Estimated by a model fitted to DFT

[estimated HSE06] 4H-SiC, nearest-neighbor pair of Sn at a Si site and Mg at a Si site: energy gain upon Mg_Si(-2) + Sn_Si(0) → Mg_Si–Sn_Si(-2) = -0.09 eV